Properties predicted by machine learning for known or invented materials (not calculations)

With ML-r2SCAN, we obtain for a crystalline V$_{3}$TiN$_{4}$/amorphous HfSiO$_{4}$ gate stack, with 7 interfacial O atoms per nm² (remark: a learned potential made the glass; this method failed a lab check) an effective work function of 5.9 eV.

With ML-r2SCAN, we obtain for a crystalline V$_{3}$Mo/amorphous ZrO$_{2}$ gate stack (remark: a learned potential made the glass; this method failed a lab check) an effective work function of 3.7 eV.

With ML-r2SCAN, we obtain for a largely disordered AgRe/amorphous Al$_{2}$O$_{3}$ gate stack (remark: a learned potential made the glass; this method failed a lab check) an effective work function of 4.1 eV.

Calculations on a crystalline NbTaN$_{2}$/amorphous HfO$_{2}$ gate stack with ML-r2SCAN (remark: a learned potential made the glass; this method failed a lab check) yield an effective work function of 4.5 eV.

Calculations on a largely disordered VZr/amorphous HfO$_{2}$ gate stack, with 4.5 interfacial O atoms per nm² with ML-r2SCAN (remark: a learned potential made the glass; this method failed a lab check) yield an effective work function of 3.5 eV.

Calculations on a Pt$_{3}$Ni/amorphous ZrO$_{2}$ gate stack, with 2 interfacial O atoms per nm² with ML-r2SCAN (remark: a learned potential made the glass; this method failed a lab check) yield an effective work function of 5.3 eV.

With ML-r2SCAN, we obtain for a PbMo/amorphous ZrO$_{2}$ gate stack (remark: a learned potential made the glass; this method failed a lab check) an effective work function of 4.2 eV.

With ML-r2SCAN, we obtain for a largely disordered PtTi/amorphous Al$_{2}$O$_{3}$ gate stack (remark: a learned potential made the glass; this method failed a lab check) an effective work function of 4.0 eV.

Calculations on a La$_{3}$Zr/amorphous ZrO$_{2}$ gate stack with ML-r2SCAN (remark: a learned potential made the glass; this method failed a lab check) yield an effective work function of 3.6 eV.

Calculations on crystalline MoTiC2 on amorphous ZrO2 with ML-r2SCAN (remark: a learned potential made the glass; this method failed a lab check) yield an effective work function of 4.2 eV.

Calculations on a GaMg/amorphous HfO$_{2}$ gate stack with ML-r2SCAN (remark: a learned potential made the glass; this method failed a lab check) yield an effective work function of 3.3 eV.

With ML-r2SCAN, we obtain for In3Pt on amorphous HfO2 (remark: a learned potential made the glass; this method failed a lab check) an effective work function of 4.0 eV.

Calculations on a MoOs/amorphous ZrO$_{2}$ gate stack, with 2 interfacial O atoms per nm² with ML-r2SCAN (remark: a learned potential made the glass; this method failed a lab check) yield an effective work function of 4.3 eV.

Calculations on a Ru$_{3}$Cr/amorphous ZrO$_{2}$ gate stack with ML-r2SCAN (remark: a learned potential made the glass; this method failed a lab check) yield an effective work function of 4.3 eV.

With ML-r2SCAN, we obtain for IrMo on amorphous ZrO2 (remark: a learned potential made the glass; this method failed a lab check) an effective work function of 4.3 eV.

Calculations on a Cd$_{3}$Fe/amorphous Al$_{2}$O$_{3}$ gate stack with ML-r2SCAN (remark: a learned potential made the glass; this method failed a lab check) yield an effective work function of 3.9 eV.

Calculations on a WRu/amorphous Al$_{2}$O$_{3}$ gate stack with ML-r2SCAN (remark: a learned potential made the glass; this method failed a lab check) yield an effective work function of 4.3 eV.

With ML-r2SCAN, we obtain for an AgRu/amorphous Al$_{2}$O$_{3}$ gate stack (remark: a learned potential made the glass; this method failed a lab check) an effective work function of 4.1 eV.

With ML-r2SCAN, we obtain for Pt3Cr on amorphous ZrO2 with 7 O/nm² between them (remark: a learned potential made the glass; this method failed a lab check) an effective work function of 5.7 eV.

Calculations on a crystalline Al$_{3}$TiN$_{4}$/amorphous ZrO$_{2}$ gate stack, with 4.5 interfacial O atoms per nm² with ML-r2SCAN (remark: a learned potential made the glass; this method failed a lab check) yield an effective work function of 4.3 eV.

With ML-r2SCAN, we obtain for a Ga$_{3}$Ba/amorphous HfO$_{2}$ gate stack, with 4.5 interfacial O atoms per nm² (remark: a learned potential made the glass; this method failed a lab check) an effective work function of 3.7 eV.

With ML-r2SCAN, we obtain for a Mg$_{3}$Fe/amorphous ZrO$_{2}$ gate stack, with 7 interfacial O atoms per nm² (remark: a learned potential made the glass; this method failed a lab check) an effective work function of 3.5 eV.

With ML-r2SCAN, we obtain for a Cr$_{3}$Ni/amorphous SiO$_{2}$ gate stack (remark: a learned potential made the glass; this method failed a lab check) an effective work function of 4.2 eV.

Calculations on a largely disordered ScTc/amorphous HfO$_{2}$ gate stack, with 2 interfacial O atoms per nm² with ML-r2SCAN (remark: a learned potential made the glass; this method failed a lab check) yield an effective work function of 3.5 eV.